# ML estimates for materials that may not exist (not first-principles results)

tetragonal CaRu2Bi2 (space group I4/mmm); ML-r2SCAN+rVV10; E_form -0.1 eV per atom
NiAl(110) on MgAl2O4(001) (spinel structure); ML-r2SCAN+rVV10 (remark: this method failed a lab check); work of separation (WoS) 0.6 J/m²
clinobarylite (BaBe2Si2O7), point defect Ni_Be; ML-r2SCAN with HSE06 band edges (remark: further charges may be stable); ε(+1/0) − Ev 2.0 eV
glassy Al0.94La0.03Ta0.03Ox; ML-r2SCAN+rVV10 (remark: a learned potential made the glass); per-atom formation energy -3.2 eV per atom
Na2TiCdAs4S40 (space group P3121); ML-r2SCAN+rVV10; predicted band-gap energy 1.6 eV
tetragonal Cr2Fe4Te9Se3 (space group P42/mnm); ML-DD-RSH-CAM with spin-orbit coupling; predicted band-gap energy 0.7 eV
trigonal K2TeO3 (space group P-3), point defect H_i; ML-DD-RSH-CAM (remark: further charges may be stable); ε(+1/0) − Ev 4.5 eV
cubic TiSb12O20 (space group I23); ML-HSE06 with spin-orbit coupling where it matters, over all directions; CBM effective mass 1.0 m_e
Fe2B(001) [I4/mcm] deposited on NbAs(001) [I41md], coincidence cell 2; ML-r2SCAN+rVV10 (remark: this method failed a lab check); work of interfacial separation 4.9 J/m²
Ga (space group Fm-3m), dilute Al solute; ML-r2SCAN; solution enthalpy referenced to the pure solute element 0.2 eV
cubic CaAl2Cu2HgSb4 (space group I-43d), point defect Va_Al; ML-HSE06 (remark: further charges may be stable); ε(0/-1) − Ev 0.0 eV
ZrGa2/AlN(000-1) metal-semiconductor junction; ML-r2SCAN with HSE06 band edges (remark: this method failed a lab check); n-type Schottky barrier 2.4 eV
triclinic P10H11BrN3O3Re (space group P-1); ML-r2SCAN+rVV10; mh* 11 m_e
amorphous Sb45La28Mg15Al12 oxide; ML-r2SCAN (remark: a learned potential made the glass); predicted Eg including tail states 3.2 eV
ZnSO4 (space group Cmcm); ML-r2SCAN; εs 10
orthorhombic Nd3TaO7 (space group Cmcm), (110) facet, from the bulk band edges; ML-HSE06 (remark: 4f levels left out); ionization energy 6.5 eV